{"formula": "LuBiO3", "sg": "C2/c", "case": "F_O, optimal growth conditions for forming the defect", "xc": "ML-r²SCAN with HSE06 band edges", "remark": "further charges may be stable", "defect formation energy at mid-gap [eV]": -0.04}
{"formula": "Ti8Nb4PS3", "sg": "Cmcm", "xc": "ML-optB86b-vdW", "E_form [eV per atom]": -0.87}
{"formula": "a-Hf0.85Mg0.15O1.345N0.336", "xc": "ML-r²SCAN with HSE06's shift", "remark": "a learned potential made the glass; this method failed a lab check", "estimated optical band gap E_g from the Tauc plot [eV]": 4.00}
{"formula": "Ga2Sn2O5 (100)", "sg": "P21/c", "xc": "ML-r2SCAN", "ionization potential (IP) [eV]": 5.38}